About these data: all values are estimated by a machine-learned model of the named method and are neither calculated nor measured. Some random noise has been added.

The predicted vacancy-dopant cluster binding energy (amount by which the neutral cluster lies below all its isolated neutral parts) for the Zn3PV cluster in silicon, using ML-estimated HSE06, is 6.84 eV.
We consider the nearest-neighbour pair of Re substituting for Si and Pd on the N sublattice in Si2N2O, for which the ML-estimated HSE06 binding energy (separated minus paired, all defects neutral) is 1.5 eV.
The short answer is that the ML-estimated HSE06 pair dissociation energy (energy needed to split the neutral pair into isolated neutral defects) for a single H interstitial and the P-on-O substitution side by side in α-quartz SiO2 is 4.2 eV.
The short answer is that the ML-estimated r2SCAN+rVV10 relaxed adhesion energy (work per area to split the interface, minimized over which surface keeps the impurity) for Pt(111) in contact with LaInO3(001) (orthorhombic perovskite structure) across an interface containing S at an areal density of 2.1 nm^-2 (remark: this method failed a lab check: a work of adhesion's change between two substrates) is 1.0 J/m².
We report the ML-estimated r2SCAN+rVV10 impurity-modified work of separation for Cu(111)/Ti-ended 211 MAX-type Ti2SC(0001) with 1.3e15 atoms/cm² of H between film and substrate (remark: this method has passed no lab check, and failed one on pairs that react) as 2.0 J/m².
Note on an extra Sc atom between lattice sites at an interface site in the Sc/Si(001) stack (remark: an idealized interface): dopant segregation energy (positive if the dopant prefers the semiconductor interior to every interface site) with ML-estimated r2SCAN is -2.22 eV.
Applied to a defect pair in HfZrO4 (Pc) with substitutional Mn on the Hf site next to the C_i defect, ML-estimated HSE06 gives the binding energy (drop in energy from two distant neutral defects to one neutral pair) as 3.80 eV.
Result for interstitial Zr at the Si(111) face beneath a layer of TaN (remark: an idealized interface), ML-estimated r2SCAN level, best-site segregation energy: -2.2 eV.
The entry for Cr at a site normally held by Te directly beside substitutional Sc on the Te site in monolayer MoTe2 (remark: all defects neutral) records the ML-estimated HSE06 defect-defect binding energy as about 1.15 eV.
